Machine-learning estimates:

Calculations on glassy (ZrO$_{2}$)$_{0.66}$(SiO$_{2}$)$_{0.34}$ with ML-r²SCAN with HSE06's shift (remark: a learned potential made the glass; this method failed a lab check) yield an estimated Tauc gap of 5.36 eV.
With ML-r²SCAN with HSE06's shift, we obtain for amorphous Ca60Al23Fe17 oxide (remark: a learned potential made the glass; this method failed a lab check) an estimated Tauc gap of 4.53 eV.
Calculations on glassy (HfO$_{2}$)$_{0.837}$(Li$_{2}$O)$_{0.163}$ with ML-r²SCAN with HSE06's shift (remark: a learned potential made the glass; this method failed a lab check) yield an estimated Tauc gap of 5.57 eV.
Calculations on glassy (SiO$_{2}$)$_{0.51}$(TeO$_{2}$)$_{0.49}$ with ML-r²SCAN with HSE06's shift (remark: a learned potential made the glass; this method failed a lab check) yield an estimated Tauc gap of 3.82 eV.
Calculations on glassy In$_{13}$Ge$_{11}$Te$_{76}$ (at.%) with ML-r²SCAN with HSE06's shift (remark: a learned potential made the glass; this method failed a lab check) yield an estimated Tauc gap of 0.64 eV.
Calculations on glassy Al$_{19}$Te$_{81}$ (at.%) with ML-r²SCAN with HSE06's shift (remark: a learned potential made the glass; this method failed a lab check) yield an estimated Tauc gap of 0.73 eV.
With ML-r²SCAN with HSE06's shift, we obtain for glassy As$_{7}$Te$_{45}$S$_{48}$ (at.%) (remark: a learned potential made the glass; this method failed a lab check) an estimated Tauc gap of 0.81 eV.
Calculations on glassy (HfO$_{2}$)$_{0.758}$(Y$_{2}$O$_{3}$)$_{0.18}$(Ta$_{2}$O$_{5}$)$_{0.062}$ with ML-r²SCAN with HSE06's shift (remark: a learned potential made the glass; this method failed a lab check) yield an estimated Tauc gap of 5.19 eV.
With ML-r²SCAN with HSE06's shift, we obtain for amorphous B73Li27 oxide (remark: a learned potential made the glass; this method failed a lab check) an estimated Tauc gap of 7.46 eV.
With ML-r²SCAN with HSE06's shift, we obtain for amorphous Sb46Ge14Se17Te23 (remark: a learned potential made the glass; this method failed a lab check) an estimated Tauc gap of 0.43 eV.
With ML-r²SCAN with HSE06's shift, we obtain for glassy Ti$_{33}$Ge$_{30}$Se$_{37}$ (at.%) (remark: a learned potential made the glass; this method failed a lab check) an estimated Tauc gap of 1.72 eV.
With ML-r²SCAN with HSE06's shift, we obtain for glassy MgO$_{0.083}$N$_{0.611}$ (remark: a learned potential made the glass; this method failed a lab check) an estimated Tauc gap of 2.42 eV.
Calculations on amorphous Zr58Zn24Si10Hf8 oxide with ML-r²SCAN with HSE06's shift (remark: a learned potential made the glass; this method failed a lab check) yield an estimated Tauc gap of 5.15 eV.
Calculations on glassy (Al$_{2}$O$_{3}$)$_{0.55}$(CaO)$_{0.45}$ with ML-r²SCAN with HSE06's shift (remark: a learned potential made the glass; this method failed a lab check) yield an estimated Tauc gap of 5.48 eV.
Calculations on a-Nb₀.₇₃Hf₀.₂₇O₂.₃₆₅ with ML-r²SCAN with HSE06's shift (remark: a learned potential made the glass; this method failed a lab check) yield an estimated Tauc gap of 4.24 eV.
With ML-r²SCAN with HSE06's shift, we obtain for a-La₀.₅₈Te₀.₄₂OxNy (N/(N+O) = 0.28) (remark: a learned potential made the glass; this method failed a lab check) an estimated Tauc gap of 3.03 eV.